ML-DFT-r2SCAN gives amorphous Na57Al43 oxynitride with 76% N (remark: a learned potential made the glass) an εs of 9.
an ML model of a dielectric-dependent hybrid with spin–orbit coupling predicts that β-In0.25Ga1.75O3/β-Al1.25In0.25Ga0.5O3 on β-Ga2O3(−201) (remark: this method failed a lab check) has a conduction-band edge of the second layer above that of the first layer of 0.8 eV.